Properties predicted by machine learning for possibly hypothetical materials (not calculations).

Task: estimate the ML-r2SCAN+rVV10 with HSE06 band edges result for the rhombohedral ZnPdF6 (01-12)/rhombohedral KDyS2 (0001) heterojunction (remark: 4f levels left out).
Answer: valence offset (film less substrate) -3.0 eV

Q: What does ML-r2SCAN+D3 give for a-As0.06Sb0.14Te0.8 (remark: a learned potential made the glass)?
A: The formation energy is 0.1 eV/atom.

Task: estimate the ML-r²SCAN result for Ta0.46Au0.22C0.32 amorphous alloy (remark: a learned potential made the glass; the modulus is about 15% above a fully relaxed glass's).
Answer: Young's modulus 157 GPa

Q: What does ML-RPBE give for the (010) surface of Bi4Te5O (Cm)?
A: The adsorption energy of H by RPBE is 0.0 eV.

Task: estimate the ML-r2SCAN, quasi-harmonic to first order result for Hf4Zn (No. 87).
Answer: mean linear thermal expansion at 300 K by r2SCAN 8 10⁻⁶/K

Task: estimate the ML-r²SCAN result for Gd3SiO5N (No. 36).
Answer: predicted band gap 3.4 eV

Task: estimate the ML-r²SCAN result for a neutral Se vacancy in TeSeO4 (P42/n) (Se-rich).
Answer: formation energy 4.4 eV

Q: What does ML-HSE06 + spin-orbit coupling give for the Si1−xGex (x = 0.4375)/ZnSe1−xTex (x = 0.25) heterojunction, strained to GaAs (110) (remark: this method failed a lab check)?
A: The hole barrier from the first layer into the second is 0.7 eV.

Task: estimate the ML-r²SCAN result for amorphous Si45La45Ti10 oxide (remark: a learned potential made the glass).
Answer: formation energy -3.4 eV/atom

Q: What does ML-r²SCAN give for Rb2Cu(VO4)2·6H2O (No. 14)?
A: The shear modulus is 13 GPa.

Q: What does ML-r2SCAN and r2SCAN+rVV10 give for BrO2F (No. 19)?
A: The electronic permittivity is 3.4.

Q: What does ML-r2SCAN+rVV10 give for Cd (0001) on an anti-CdI2-structured Ta2C (0001) substrate (remark: this method failed a lab check)?
A: The work of separation is 2.9 J/m².

Task: estimate the ML-r²SCAN result for ordered MgSe0.875S0.125 (No. 216).
Answer: mean linear thermal expansion at 300 K 6 ppm/K

Task: estimate the ML-r²SCAN result for La3Nd2YAl6O18 (Pnma) (at 300 K).
Answer: isotopically pure lattice thermal conductivity 5 W/(m K)

Task: estimate the ML-r2SCAN+rVV10 result for a-Ga0.92Al0.08O1.5 (remark: a learned potential made the glass).
Answer: Young's modulus 120 GPa

Task: estimate the ML-r2SCAN+rVV10 result for Rh (100)/1L GeS.
Answer: unrelaxed work of separation 3.8 J/m²

Q: What does ML-r2SCAN+rVV10 give for Ba20As8SeS3O4 (No. 127)?
A: The bulk modulus is 43 GPa.

Task: estimate the ML-r2SCAN+rVV10 result for Mg4TeSe2S (P-4m2).
Answer: mean lattice thermal conductivity with one isotope of each element at 300 K by the Boltzmann equation in r2SCAN 11 W/(m K)

Q: What does ML-HSE give for FrAmTe2 (No. 166)?
A: The predicted band gap is 0.1 eV.

Task: estimate the ML-r2SCAN with HSE06 band edges result for a lithium-on-magnesium substitution in magnesium telluride (MgTe) (No. 216) (remark: further charges may be stable).
Answer: transition level above valence band (0/-1) 0.8 eV

Q: What does ML-r2SCAN+rVV10 give for Al(HCO2)3 (No. 167) (remark: without LO-TO splitting)?
A: The highest zone-center phonon frequency is 3213 cm⁻¹.

Q: What does ML-r2SCAN+rVV10 give for the (001) surface of RaY2O4 (Pbcn)?
A: The ionization potential is 4.7 eV.

Task: estimate the ML-r²SCAN result for Sc2TcAg (No. 225).
Answer: formation energy -0.2 eV per atom

Q: What does ML-r²SCAN give for the crystalline Ni3Ti/amorphous HfO2 interface, with 4.5 interfacial O atoms per nm² (remark: a learned potential made the glass)?
A: The unrelaxed work of separation is 3.9 J/m².